Estimates for ideal, clean interfaces

surrogate r2SCAN+rVV10 predicts that Fm-3m CoSi2(111)/F-43m BeSe(111)A (remark: this method failed a lab check: work of separation) has a work of separation of 1.1 J/m².